Surrogate-model predictions

P-62m SrAs(10-10) grown on P63/mmc LaSeF(10-10) | estimated r2SCAN+rVV10 | work of separation: 1.1 J/m²
P63/mmc Mg(10-10) grown on Pm-3m CuAu3(110) | estimated r2SCAN+rVV10 | work of separation: 2.8 J/m²
I41/amd MoB(001) on Fd-3m YNi2(100) | estimated r2SCAN+rVV10 | work of separation: 4.1 J/m²
P42/mnm TiO2(110) grown on F-43m InSb(110) | estimated r2SCAN+rVV10 | work of separation: 0.6 J/m²
P63/mmc Pm(0001) grown on P63/mmc Na3P(10-10) | estimated r2SCAN+rVV10 (remark: this method failed a lab check: work of separation) | work of separation: 1 J/m²
P4/mmm CoPt(101) grown on I4/mcm Mo5Si3(110) | estimated r2SCAN+rVV10 | work of separation: 4.1 J/m²
P21/m HfSe3(001) on F-43m GaP(110) | estimated r2SCAN+rVV10 | work of separation: 0.4 J/m²
Pm-3n Mo3Si(110) on I4/mmm Sr2TiO4(110) | estimated r2SCAN+rVV10 (remark: this method failed a lab check: work of separation) | work of separation: 1.9 J/m²
Pm-3m TmIn3(111) on P63/mmc Lu(0001) | estimated r2SCAN+rVV10 | work of separation: 2.4 J/m²
P63/mmc Ti2AlN(10-10) grown on I41/amd TbPO4(100) | estimated r2SCAN+rVV10 (remark: this method failed a lab check: work of separation) | work of separation: 0.8 J/m²
Fm-3m Co2MnAl(111) grown on Fm-3m Rb2PtCl6(111) | estimated r2SCAN+rVV10 (remark: this method failed a lab check: work of separation) | work of separation: 1.4 J/m²
Fm-3m Pt(110) on Fddd Sc2Se3(001) | estimated r2SCAN+rVV10 (remark: this method failed a lab check: work of separation) | work of separation: 1.9 J/m²
Cmcm ZrSi(010) grown on Fd-3m YIr2(100) | estimated r2SCAN+rVV10 | work of separation: 4.3 J/m²
P4/nmm ZrSiSe(001) grown on Aea2 Si2CN4(100) | estimated r2SCAN+rVV10 (remark: this method failed a lab check: work of separation) | work of separation: 0.3 J/m²
Fm-3m KBr(100) grown on Pnma ThSe2(001) | estimated r2SCAN+rVV10 | work of separation: 0.5 J/m²
Cmcm CaTi2O4(001) on Pnma Ru4Si3(010) | estimated r2SCAN+rVV10 | work of separation: 2.1 J/m²